Surrogate-model predictions for possibly hypothetical materials (not calculations):

Si2N3O [I-4] by ML-DFT-r2SCAN → ΔHf -1.27 eV/atom
(10-2) La4AlBTe3Pb2O10 surface [P21], from the bulk band edges by ML-DFT-HSE06 → ionization potential 4.83 eV